1. monoclinic CdSeO$_{4}$·H$_{2}$O (space group P2$_{1}$/c, #14): ML-r²SCAN electron band mass 0.45 m_0
2. C7H8OS2 (space group Pca21): ML-r2SCAN+rVV10 electron band mass 4.5 m_0
3. orthorhombic AgSc(SeO$_{3}$)$_{2}$ (space group Pnma, #62): ML-r²SCAN electron band mass 2.07 m_0
4. monoclinic MgScNb$_{2}$N$_{5}$ (space group Cm, #8): ML-r²SCAN electron band mass 0.70 m_0
5. tetragonal BaLa$_{4}$Co$_{5}$O$_{12}$ (space group P4/m, #83): ML-r²SCAN electron band mass 1.47 m_0
6. NaZr2N3 (space group P-3m1): ML-r²SCAN electron band mass 0.73 m_0
7. rhombohedral HgSn$_{2}$I$_{4}$ (space group R$\bar{3}$m, #166): ML-r2SCAN+rVV10 electron band mass 0.37 m_0
8. triclinic RbCa$_{2}$ZnCdBr$_{6}$Cl$_{3}$ (space group P$\bar{1}$, #2): ML-r2SCAN+rVV10 electron band mass 0.51 m_0
9. triclinic RaGaSnHgS$_{6}$ (space group P$\bar{1}$, #2): ML-r2SCAN+rVV10 electron band mass 1.23 m_0
10. rhombohedral NaAcPo$_{2}$ (space group R$\bar{3}$m, #166): ML-r2SCAN+rVV10 electron band mass 0.43 m_0
11. triclinic C$_{11}$H$_{6}$AgNO$_{4}$ (space group P$\bar{1}$, #2): ML-r2SCAN+rVV10 electron band mass 5.5 m_0
12. monoclinic RbNb$_{3}$Te$_{4}$O$_{16}$ (space group P2$_{1}$/m, #11): ML-r²SCAN electron band mass 2.25 m_0